Approximate values: calculated results with some random noise added.

Turning to the (N_P–Si_In) defect complex in zinc-blende InP, the approximate hybrid DFT (HSE06) binding energy (positive if they attract) (between neutral defects) amounts to about 0.52 eV.
The value we adopt for the approximate r²SCAN+rVV10 work of separation of MoSi2(001) [I4/mmm] on a La2O3(110) [Ia-3] substrate (remark: this method failed a lab check: work of separation) is 1.90 J/m².
The short answer is that the approximate DFT (r2SCAN) lowest energy found relative to the nearest pair (charge -1, 4.23 Å apart) for C on O's site next to Si on Ga's site in β-Ga2O3 (C2/m) is -0.07 eV.
The shift of the band offsets (In0.5Ga0.5P less GaAs) that approximate DFT (r2SCAN) assigns to Bi in place of As or P at the interface of In0.5Ga0.5P on GaAs(001) (1.56×10¹⁴ per cm²) is about 0.00 eV.
The approximate r²SCAN (Ansatz, on a learned potential's structure, mesh ang: 32) result for the segregation energy per defect of a (10-14) GB in Ru with C occupying interstitial sites 1 and 2 and S substituting for Ru at the compressed site is -1.23 eV.
The approximate DFT (r2SCAN) data give the lowest energy found relative to the nearest pair (charge +2, 3.74 Å apart) for B on Ga's site next to F on N's site in wurtzite GaN (P63mc) as 1.06 eV.
The electron barrier from the lower sheet into the upper that approximate r²SCAN+rVV10 with HSE06 band edges assigns to the MoSi2N4/MoxW1−xTe2 (x = 0.75) vdW heterojunction is 0.01 eV.
Note on the WTeSe/MoTeSe vdW heterojunction (remark: this method failed a lab check: barrier for holes): hole barrier from the lower sheet into the upper with approximate r²SCAN+rVV10 with HSE06 band edges is about -0.25 eV.
The table lists the approximate r²SCAN (VASP, relaxed) shift of the electron barrier for P for Si in plane 3 (site 2, with 4 Si as neighbours) at a contact of amorphous Ti0.50Si0.50 on Si, sample 1 as about -0.4 eV.
Our approximate DFT (r2SCAN) estimate of the vacancy formation energy for Ti-vacancy-assisted migration of Ti-site Nb in hexagonal Ti (P63/mmc, hexagonal, hcp) is 2.28 eV.
For the (Al_Zr–W_Hf) defect complex in monoclinic HfZrO4 (Pc, monoclinic, an ordered alloy), approximate DFT (r2SCAN) gives the transition level above valence band (-2/-3) as about 3.75 eV.
Approximate r²SCAN+rVV10 with HSE06 band edges hole barrier from the lower sheet into the upper for the PbO/Sb2Te2Se vdW heterojunction (remark: this method failed a lab check: barrier for holes): about 0.20 eV.
Within approximate PBE0, the binding energy (positive if they attract) (Sr_Hf(0) + Cu_i(+2) → Sr_Hf–Cu_i(+2)) for the (Sr_Hf–Cu_i) defect complex in baddeleyite-type HfO2 (remark: the host may rearrange around Sr_Hf(0)) comes to 0.3 eV.
Modelling the a-Ti0.50Si0.50/Si contact with Si-site As in the film (wide sample #5, site #11, neighbors 4 × Ti, 3 × Si) with approximate HSE06 (VASP, unrelaxed), one finds that the segregation energy from the bulk is about -0.56 eV.
Using approximate hybrid DFT (HSE06), we find that the binding energy (positive if they attract) (between neutral defects) for the (O_i–O_i) defect complex in zinc-blende SiGe (an ordered alloy) is 0.91 eV.
Modelling the In0.5Al0.5As/In0.5Ga0.5As(001) heterojunction with an interfacial N_As defect (0.72×10¹⁴ per cm²) with approximate DFT (r2SCAN), one finds that the shift of the band offsets (In0.5Al0.5As less In0.5Ga0.5As) is about 0.0 eV.
In this work, the conduction offset (film less substrate) for LaBO3(011) [Pnma]/Ba3P2O8(0001) [R-3m] at the approximate r²SCAN+rVV10 with HSE06 band edges level is about -0.38 eV.
